All values below are estimates from a machine-learned model of what the named method would give, not calculations or measurements. Some random noise has been added.

Within the ML-predicted r2SCAN approximation, the best-site segregation energy for a single Al atom replacing Si in the interfacial region of Pd2Ge (Fe2P type)/Si(111) (remark: an idealized interface) takes the value -1.9 eV.
Note that the ML-predicted r2SCAN interface segregation energy (lowest-energy interface site minus semiconductor bulk site) for the ScNi2Ga/Si(111) interface with interstitial Sc (remark: an idealized interface) is about -2.6 eV.
The ML-predicted r2SCAN functional places the segregation energy per atom (most stable interface position minus a position inside the semiconductor) for the Cl interstitial sitting between the Zr3In (relaxed from COD 1539279) film and the Si(001) surface (remark: an idealized interface) at -4.7 eV.
Applied to Al occupying one Ge site at the boundary between Ge(001) and a film of NbPtSi (remark: an idealized interface), ML-predicted r2SCAN gives the interface segregation energy (lowest-energy interface site minus semiconductor bulk site) as -0.8 eV.
Our ML-predicted r2SCAN estimate of the interface segregation energy for the HfC/SiGe(001) interface with an extra Au atom between lattice sites (remark: an idealized interface) is -2.9 eV.
The short answer is that the ML-predicted r2SCAN segregation energy per dopant atom for the B interstitial at the Ru/Ge(111) interface (remark: an idealized interface) is -3.8 eV.
The value we adopt for the ML-predicted r2SCAN best-site segregation energy of an interstitial H atom placed at the Ni2Si (Co2Si type)-on-Ge(001) interface (remark: an idealized interface) is about -1.6 eV.
In this work, the interfacial segregation energy (energy at the preferred interface site, taking the semiconductor interior as zero) for substitutional Mg on the Si site at the interface of Si(001) with an overlayer of amorphous ScTaO4 (remark: an idealized interface; a learned potential made the glass) at the ML-predicted r2SCAN level is about -3.8 eV.
What does ML-predicted r2SCAN give for the segregation energy (final minus initial energy as the dopant leaves the semiconductor interior for the best interface site) of an interstitial vanadium atom placed at the TiN-on-Ge(110) interface (remark: an idealized interface)? -3.43 eV.
In the ML-predicted r2SCAN description of interstitial Al at the interface of Ge(001) with an overlayer of Yb3Ge5 (remark: an idealized interface), the segregation energy (dopant energy at the best interface site minus that inside the semiconductor) is -1.65 eV.
In the ML-predicted r2SCAN description of the Sc_i defect located at the Si(110)/PtSn4 boundary (remark: an idealized interface), the segregation energy (minimum dopant energy over interface sites minus its energy within the semiconductor) is -2.6 eV.
Note that the ML-predicted r2SCAN interfacial segregation energy for Sb on the Si sublattice at the boundary between SiGe(110) and a film of NiSi (remark: an idealized interface) is -0.21 eV.
Evaluating the bulk-to-interface segregation energy for the In-on-Si substitution at the junction of IrSi and SiGe(110) (remark: an idealized interface) with ML-predicted r2SCAN gives -0.5 eV.
Modelling the B_Si substitutional defect at the interface between Mo8P5 and Si(111) (remark: an idealized interface) with ML-predicted r2SCAN, one finds that the energy of segregation (dopant at the optimal interface site minus dopant in the semiconductor) is about -0.57 eV.
As for a single Mg atom replacing Si at the buried interface of NbCr2-covered Si(111) (remark: an idealized interface), the minimum segregation energy (interface minus semiconductor interior, at the most favourable site) with ML-predicted r2SCAN comes out at about -2.7 eV.
Question: For interstitial Pd at the interface of Ge(110) with an overlayer of Ti (remark: an idealized interface), what is the segregation energy (minimum dopant energy over interface sites minus its energy within the semiconductor) in ML-predicted r2SCAN? Answer: about -1.66 eV.
Next is an interface between Zr3Si2 and Ge(110) containing one Cu atom in an interstitial position (remark: an idealized interface), where ML-predicted r2SCAN puts the segregation energy per dopant atom at -1.4 eV.
